# Learned estimates of DFT results (not calculations)

[ML-r2SCAN+rVV10 with HSE06 band edges] LaGaO₃ (100) (orthorhombic perovskite structure)–Sn (100) interface: Schottky barrier height for electrons = 1.7 eV
[ML-r2SCAN+rVV10 with HSE06 band edges] Ca-ended CaZrO₃ (010) (orthorhombic perovskite structure)–Rh (111) interface: Schottky barrier height for electrons = 2.4 eV
[ML-r2SCAN+rVV10 with HSE06 band edges] TiO2-ended BaTiO₃ (001) (cubic perovskite structure)–Pt (001) interface: Schottky barrier height for electrons = 0.5 eV
[ML-r2SCAN+rVV10 with HSE06 band edges] Sb(0001) on Sn-ended SrSnO3(010) (orthorhombic perovskite structure): Schottky barrier height for electrons = 1.1 eV
[ML-r2SCAN+rVV10 with HSE06 band edges] KCl (001) (rock salt structure)–Ca (111) interface: Schottky barrier height for electrons = 1.1 eV
[ML-r2SCAN+rVV10 with HSE06 band edges] LiF (110) (rock salt structure)–Sc (0001) interface: Schottky barrier height for electrons = 4.1 eV
[ML-r2SCAN+rVV10 with HSE06 band edges] Na(110) on SiO2(110) (rutile structure): Schottky barrier height for electrons = 2.3 eV
[ML-r2SCAN+rVV10 with HSE06 band edges] LiNbO₃ (112̄0) (lithium niobate structure)–CuZn (110) interface: Schottky barrier height for electrons = 0.7 eV